Please note that all values here are machine-learned estimates of the indicated method's results, not actual calculations or measurements. Some random noise has been added.

According to ML-estimated HSE06 hybrid DFT, the binding energy of the complex (energy released on pairing) for neutral defects for a nearest-neighbor As_N–Coᵢ pair in wurtzite AlN (P6₃mc) equals 1.0 eV.
Here the binding energy for neutral defects (positive = bound) for the nickel interstitial neighboring a carbon substitutional on oxygen in ferroelectric orthorhombic hafnium dioxide is given by ML-estimated HSE06 hybrid DFT as 4.5 eV.
Note on Br replacing O paired with Zn at an interstitial site in alpha-Al$_{2}$O$_{3}$ (R$\bar{3}$c, #167): binding energy E$_{b}$ (isolated defects minus complex) for neutral defects with ML-estimated HSE06 hybrid DFT is -1.4 eV.
At the ML-estimated HSE06 hybrid DFT level, the binding energy of the complex (neutral pair from neutral constituents, isolated defects minus complex) for a complex of a sodium interstitial defect and a zirconium interstitial defect (Naᵢ–Zrᵢ) in zircon-type HfSiO₄ is about 0.19 eV.
At the ML-estimated HSE06 hybrid DFT level, the binding energy Eb (neutral pair from neutral constituents, energy cost of separating the pair) for Pt on Zr's site next to interstitial Zr in HfZrO4 (Pc, an ordered alloy) is about 7.5 eV.
Q: What is the ML-estimated HSE06 hybrid DFT binding energy of the complex for neutral pair from neutral constituents (energy cost of separating the pair) for the Co-S pair (Co$_{\mathrm{Ti}}$–S$_{\mathrm{i}}$) in tetragonal SrTiO$_{3}$? A: 1.5 eV.
If ML-estimated HSE06 hybrid DFT is used for the Ti–Ta complex (Ti_i–Ta_i) in 2H-MoS2, the resulting binding energy Eb (neutral pair from neutral constituents, energy cost of separating the pair) is 0.7 eV.
For the binding energy of the complex (energy released on pairing) for neutral defects for Nb on Ga's site next to Sn on Ga's site in β-Ga2O3 (C2/m), the ML-estimated HSE06 hybrid DFT value is -0.7 eV.
For O on S's site next to Si on S's site in zinc-blende ZnS (F-43m), the binding energy (> 0 is attractive) for neutral pair from neutral constituents expected from ML-estimated HSE06 hybrid DFT is 0.7 eV.
Method: ML-estimated HSE06 hybrid DFT; property: pair binding energy (neutral defects, positive means attraction); structure: the complex formed by Ge at the Zn position and an interstitial Fe atom (Ge_Zn–Fe_i) in cubic zinc selenide; value: 1.3 eV.
